Estimated by a model fitted to DFT

Formula	Space group	System	Theory	Result
4H-SiC	P63mc	substitutional vanadium on the Si site complexed with substitutional Zn on the C site	ML-HSE06	binding energy of the complex ((vanadium_Si–Zn_C)[0] formed from vanadium_Si[0] + Zn_C[0], isolated defects minus complex) 1.77 eV
InGaZnO4	P2/m	B on Zn's site next to Ga on Zn's site, an ordered alloy	ML-estimated HSE06	binding energy of the complex (EF at midgap, isolated defects minus complex) -0.24 eV